Values estimated by a neural network (not calculations):

AlB2 (10-12)/V3B2 (201) by ML-r2SCAN+rVV10 (remark: this method failed a lab check) → work of separation 4.42 J/m²